# Learned estimates of DFT results for real and hypothetical materials

ML-DFT (r2SCAN) run on Rb14Cu3P3 (P2/c) finished: elastic constant (C44) = 0.8 GPa
ML-r2SCAN+rVV10 run on CaYS2 (R-3m) finished: elastic constant (C44) = 67.3 GPa
ML-r2SCAN+rVV10 run on LiTi3Se6 (P-3m1) finished: elastic constant (C44) = 17.3 GPa
ML-DFT (r2SCAN) run on Mn3V12Zn3Ge2 (Imma) finished: elastic constant (C44) = 77.2 GPa
ML-DFT (r2SCAN) run on Hf3PtCu2Si3 (P-62m) finished: elastic constant (C44) = 125.6 GPa
ML-DFT (r2SCAN) run on Fe2ScAl (I4mm) finished: elastic constant (C44) = 76.5 GPa
ML-DFT (r2SCAN) run on IrF2 (Fm-3m) finished: elastic constant (C44) = 31.5 GPa
ML-DFT (r2SCAN) run on SrCdOSe (P63mc) finished: elastic constant (C44) = 26.0 GPa